AlMg on amorphous HfO2 with 2 O/nm² between them; ML-r2SCAN (remark: a learned potential made the glass; this method failed a lab check); effective work function: 3.38 eV
a-SiO2/a-HfO2 (oxide layer: 50% Ag + 50% Hg); ML-r2SCAN (remark: a learned potential made the glass; this method failed a lab check; the HfO2 is largely crystalline); ΔVT: -0.840 V